Formula, Space group, System, Functional, Remark, Charge-state transition level (0/+) referenced to the VBM [eV]
CdIn2S4, P-42m, Mg on In's site, ML-DFT-HSE06, further charges may be stable, 0.27
Ba3B2P4, C2/c, boron-on-phosphorus antisite defect, ML-DD-RSH-CAM, further charges may be stable, 0.54
SrBi2Te4, R-3m, strontium-on-tellurium antisite defect, ML-r2SCAN+rVV10 with HSE06 band edges, further charges may be stable, 0.86
La2Hf2O7 (lanthanum hafnate), Fd-3m, substitutional niobium on the hafnium site, ML-DFT-HSE06, further charges may be stable, 4.15
MgZnO2, Pmc2_1, substitutional fluorine on the oxygen site, ML-r2SCAN with HSE06 band edges, further charges may be stable, 3.79
V3SnAs3O17, I4/m, substitutional nitrogen on the oxygen site, ML-DFT-HSE06, further charges may be stable, 1.20
RhSbP, P21/c, O on P's site, ML-DFT-HSE06, further charges may be stable, 0.30
ScAsO4 (scandium arsenate), P2_1/c, lithium in an interstitial position, ML-DD-RSH-CAM, further charges may be stable, 5.97
BaS2 (barium disulfide), Pc, substitutional selenium on the sulfur site, ML-DFT-HSE06, further charges may be stable, 0.19
Ca2Ta2O7, C2/m, Mn on Ta's site, ML-r2SCAN with HSE06 band edges, further charges may be stable, 1.51
GaF3 (gallium fluoride), Cmcm, fluorine self-interstitial, ML-r2SCAN with HSE06 band edges, further charges may be stable, 1.49
KNaLaNbO5, P4/nmm, Cl on O's site, ML-r2SCAN with HSE06 band edges, further charges may be stable, 3.85
Al2GeO4(OH)2, Pna2_1, oxygen-site vacancy, ML-r2SCAN with HSE06 band edges, further charges may be stable, 2.86
BaB2Se4, Cccm, hydrogen in an interstitial position, ML-DFT-HSE06, further charges may be stable, 1.20
double perovskite Ca2FeSbO6, -, substitutional nitrogen on the oxygen site, ML-r2SCAN with HSE06 band edges, further charges may be stable, 1.13
TiO2 (titanium dioxide), I4_1/amd, substitutional niobium on the titanium site, ML-DFT-HSE06, further charges may be stable, 3.66
Al4MgO7, Pmn21, Ag on Mg's site, ML-DFT-HSE06, further charges may be stable, 0.43
NaSnF5, C2/c, fluorine self-interstitial, ML-DFT-HSE06, further charges may be stable, 1.16
Cu2CdSnS4 (copper cadmium tin sulfide), I-42m, substitutional europium on the cadmium site, ML-DD-RSH-CAM, further charges may be stable, 0.71
LuTaO4, P2/c, W on Ta's site, ML-DD-RSH-CAM, further charges may be stable, 4.20
RbTmO2, R-3m, substitutional tungsten on the thulium site, ML-r2SCAN with HSE06 band edges, further charges may be stable; 4f levels left out, 3.94
MgZnSn2As4, I-4, arsenic-site vacancy, ML-r2SCAN with HSE06 band edges, further charges may be stable, 0.34
HgP2, P43212, Se on P's site, ML-r2SCAN with HSE06 band edges, further charges may be stable, 1.43
Sr5La19Bi3S29, P1, sulfur self-interstitial, ML-DFT-HSE06, further charges may be stable, 0.24
BaS (barium sulfide), P6_3/mmc, substitutional fluorine on the sulfur site, ML-DFT-HSE06, further charges may be stable, 3.03
In4AsP3, P-43m, substitutional oxygen on the phosphorus site, ML-r2SCAN+rVV10 with HSE06 band edges, further charges may be stable, 1.02
C9H8INO2S, P-1, I on C's site, ML-DFT-HSE06, further charges may be stable, 1.67
SrMg2Al2N4, P4/m, interstitial Sr, ML-DFT-HSE06, further charges may be stable, 3.58
AlV3O9, C2/c, substitutional boron on the vanadium site, ML-DD-RSH-CAM, further charges may be stable, 2.20
RbC4N5, P2_1/c, substitutional selenium on the nitrogen site, ML-DFT-HSE06, further charges may be stable, 2.79
Ag3Bi4B3O9, C2/c, substitutional chlorine on the oxygen site, ML-r2SCAN with HSE06 band edges, further charges may be stable, 0.99
Ca3In2P4, C2/c, P on Ca's site, ML-r2SCAN with HSE06 band edges, further charges may be stable, 0.59